# Learned estimates of DFT results for real and hypothetical materials (not simulated directly)

Calculations on CaTaSbAu [R-3m] with ML-r2SCAN+rVV10 yield a luminous transmittance of a 10 nm thick film of 30.1 %. Calculations on Ag$_{6}$MnTa$_{2}$As$_{2}$Se$_{14}$ [Cm, #8] with ML-r2SCAN+rVV10 yield a luminous transmittance of a 10 nm thick film of 39.1 %. Calculations on Mo$_{14}$Ag$_{2}$MnMgHf [C2/c, #15] with ML-r2SCAN yield a luminous transmittance of a 10 nm thick film of 14.4 %. With ML-r2SCAN, we obtain for titanium diberyllide [P6$_{2}$22, #180] a luminous transmittance of a 10 nm thick film of 25.4 %. With ML-r2SCAN, we obtain for Au$_{12}$RuInScHf$_{2}$ [C2/m, #12] a luminous transmittance of a 10 nm thick film of 22.2 %. Calculations on CrCu$_{3}$Si$_{2}$Sn$_{6}$ [P$\bar{6}$, #174] with ML-r2SCAN yield a luminous transmittance of a 10 nm thick film of 13.2 %. With ML-r2SCAN+rVV10, we obtain for Ta$_{4}$ZnMn$_{8}$ [R$\bar{3}$m, #166] a luminous transmittance of a 10 nm thick film of 16.9 %. With ML-r2SCAN, we obtain for Mn3Ga3MoRu3W2 [F-43m] a luminous transmittance of a 10 nm thick film of 12.4 %. Calculations on Cu$_{3}$Ti$_{4}$Sc$_{14}$Mg$_{42}$B [P$\bar{6}$m2, #187] with ML-r2SCAN yield a luminous transmittance of a 10 nm thick film of 27.0 %. With ML-r2SCAN, we obtain for AgCo$_{3}$C [Imma, #74] a luminous transmittance of a 10 nm thick film of 27.4 %. Calculations on CoIn$_{3}$Al$_{7}$ZrY$_{24}$ [Imma, #74] with ML-r2SCAN yield a luminous transmittance of a 10 nm thick film of 28.0 %. Calculations on Ba10Mg12Al2Zn18In5Ga3 [P-6m2] with ML-r2SCAN yield a luminous transmittance of a 10 nm thick film of 23.8 %. With ML-r2SCAN, we obtain for Ni$_{3}$Mg$_{2}$Li [P6$_{3}$/mmc, #194] a luminous transmittance of a 10 nm thick film of 31.5 %. With ML-r2SCAN, we obtain for Ag$_{4}$TeF$_{10}$ [I4/m, #87] a luminous transmittance of a 10 nm thick film of 96 %. With ML-r2SCAN+rVV10, we obtain for SnGaPt$_{2}$ [P2$_{1}$/m, #11] a luminous transmittance of a 10 nm thick film of 31.2 %. With ML-r2SCAN, we obtain for Zn$_{3}$SrGe$_{2}$As$_{2}$ [R$\bar{3}$m, #166] a luminous transmittance of a 10 nm thick film of 29.4 %. Calculations on Cu$_{5}$Si$_{2}$ [Pmmn, #59] with ML-r2SCAN yield a luminous transmittance of a 10 nm thick film of 43.8 %. With ML-r2SCAN, we obtain for VMo4 [C2/m] a luminous transmittance of a 10 nm thick film of 14.6 %. Calculations on Al$_{2}$Ni$_{3}$Zr [P6/mmm, #191] with ML-r2SCAN yield a luminous transmittance of a 10 nm thick film of 31.8 %. Calculations on CdCu$_{2}$Zr$_{2}$ [Cmmm, #65] with ML-r2SCAN yield a luminous transmittance of a 10 nm thick film of 24.1 %. Calculations on Zr6ScRh5 [Immm] with ML-r2SCAN yield a luminous transmittance of a 10 nm thick film of 29.1 %. With ML-r2SCAN, we obtain for Sb$_{2}$Ni$_{9}$Al [P4/mmm, #123] a luminous transmittance of a 10 nm thick film of 23.7 %. With ML-r2SCAN+rVV10, we obtain for BeSb$_{2}$ [R$\bar{3}$m, #166] a luminous transmittance of a 10 nm thick film of 31.5 %. Calculations on Al$_{7}$HoCa$_{2}$ [P4mm, #99] with ML-r2SCAN yield a luminous transmittance of a 10 nm thick film of 14.3 %.